Surrogate-model predictions

Task: estimate the ML-estimated HSE06 result for the P_Ge-S_Ge pair in germanium.
Answer: binding energy (positive if they attract) (Fermi level at mid-gap) 0.84 eV

Task: estimate the surrogate HSE06 result for the Y_Al-Co_i complex in α-Al2O3.
Answer: energy released by the reaction Y_Al(0) + Co_i(+3) → Y_Al–Co_i(+3) 0.31 eV

Q: What does ML-predicted r2SCAN give for the +1 state of diffusing Ni interstitials in SiC (P63mc) (4H)?
A: The migration energy is 1.61 eV.

Q: What does ML-predicted HSE06 give for the Be_Ga-Nb_Ga complex in wurtzite GaN (P63mc) (remark: shallow levels aren't counted)?
A: The 0/-1 ionization level above the VBM is 3.17 eV.

Task: estimate the ML-predicted HSE06 result for a complex of a C_i interstitial and a Li atom at an interstitial site in monoclinic Ga2O3.
Answer: energy lowering upon pairing, C_i(0) + Li_i(+1) → C_i–Li_i(+1) 0.44 eV

Task: estimate the surrogate HSE06 result for the nearest-neighbour pair of the Se_O substitutional defect and interstitial O in monoclinic HfO2 (P21/c).
Answer: binding energy (positive if they attract) (Se_O(+4) + O_i(+2) → Se_O–O_i(+6)) 1.86 eV

Q: What does ML-predicted HSE06 give for I_O with a neighbouring V_O in charge state +1 in bixbyite Y2O3?
A: The migration barrier is 3.11 eV.

Q: What does surrogate HSE06 give for Cl on As's site next to F on As's site in zinc-blende GaAs (F-43m)?
A: The E_B (neutral) is 1.32 eV.

Q: What does ML-estimated HSE06 give for a nearest-neighbor pair of Fe on the Hf site and C replacing a Hf atom in HfZrO4 (Pc) (an ordered alloy)?
A: The energy lowering upon pairing, C_Hf(-4) + Fe_Hf(-2) → C_Hf–Fe_Hf(-6) is -0.47 eV.

Q: What does ML-HSE06 give for a single Al atom replacing Hf and substitutional W on the Hf site side by side in zircon-type HfSiO4?
A: The fixed-charge binding energy (q = +2) is 0.1 eV.

Q: What does ML-estimated HSE06 give for an interstitial F atom in the first coordination shell of substitutional Ba on the Zr site in monoclinic ZrO2?
A: The energy gain upon Ba_Zr(0) + F_i(0) → Ba_Zr–F_i(0) is 1.53 eV.

Task: estimate the ML-estimated HSE06 result for the B_Si-Na_Si pair in diamond cubic Si.
Answer: equilibrium binding energy at mid-gap 0.64 eV